These calculated values have been blurred a little, so none is exact

crystal & space group & case & functional & remark & result \\
\hline
m-HfO2 & - & sulfur in place of one oxygen atom next to a missing oxygen atom & approximate HSE06 & a level of S_O–v_O may be missing & energy of the +1/0 transition below the conduction band bottom 0.97 eV \\
zinc-blende SiGe & - & one B atom in place of a host Si atom and a single Si vacancy side by side, an ordered alloy & approximate HSE06 & B_Si–v_Si can rearrange into a lower defect & distance of the 0/-1 level below the conduction band 1.2 eV \\
monoclinic ZrO2 & P21/c & Ca_Zr-Ca_Zr pair & approximate HSE06 & the host may rearrange around Ca_Zr–Ca_Zr(-1); the host may rearrange around Ca_Zr–Ca_Zr(-2) & -1/-2 thermodynamic level below the CBM 3.86 eV \\
zinc-blende ZnTe & - & Al atom occupying a Zn site & approximate HSE06 & at or just beyond a band edge in HSE06 & ε(+1/-1) measured down from the conduction band edge -0.07 eV \\